Values estimated by a neural network for materials that may not exist

| crystal | space group | case | theory | remark | result |
|---|---|---|---|---|---|
| melt-quenched amorphous NiFeCH (atomic ratio Ni:Fe:C:H = 21:13:16:50, mass density 2.406 g cm⁻³) | - | - | ML-r2SCAN | a learned potential made the glass | static relative permittivity 13 |
| Ca6Cd5Bi | Cmmm | - | ML-r2SCAN | - | B_0 36 GPa |
| BiLa2Ca9 | P4/mmm | - | ML-r2SCAN | - | formation energy per atom -0.1 eV atom⁻¹ |
| indium antimonate | C2/m | - | ML-r²SCAN+rVV10 | - | formation energy per atom -1.7 eV atom⁻¹ |
| La3Fe2O10 | C2/m | - | ML-HSE06 | - | predicted band gap 0.0 eV |
| melt-quenched amorphous Si19.1Al7.9Zn6.8La3.8O62.5 | - | - | ML-r²SCAN with HSE06's shift | a learned potential made the glass; this method failed a lab check | predicted Tauc gap 6.0 eV |
| Ag2Cr2AsS6 | C2/m | - | ML-r²SCAN+rVV10 | - | formation energy per atom -0.5 eV atom⁻¹ |
| Ca7In5CuSi2Pt4 | P42/mnm | (211) surface | ML-r2SCAN | - | electron work function 3.3 eV |